Machine-learning estimates for possibly hypothetical materials (not simulated directly):

Calculations on amorphous Si0.58Mg0.25Y0.17O1.665 with an ML model of a learned potential yield a ρ of 3.0 g/cc.
With an ML model of a learned potential, we obtain for amorphous Al54Si38La8 oxide a ρ of 2.9 g/cc.